Predictions of a model fitted to DFT for real and hypothetical materials (not simulated directly)

Formula, Symmetry, Case, Method, Migration barrier [eV]
Rb3LiCu8Si4S16, Pbca, "Cu migration by the interstitial mechanism, charge: 1, path: the easiest", ML-HSE06 on a learned potential's paths, 0.29